ML-HSE06 predicts that an O vacancy in MgO₄W (C2/m) (remark: further charges may be stable) has a (+1/0) charge transition level above the VBM of 3.50 eV.
ML-r2SCAN predicts that amorphous N42Si34C17H7 at 2.983 g/cm³ (remark: a learned potential made the glass) has a DC dielectric constant of 9.1.
ML-DD-RSH-CAM predicts that a Cl vacancy in Cl₆K₂Pt (Fm3̄m) (remark: further charges may be stable) has a (+1/0) charge transition level above the VBM of 2.02 eV.
ML-r2SCAN+rVV10 gives O₄ReTc (P2/c) a ΔEf of -1.58 eV per atom.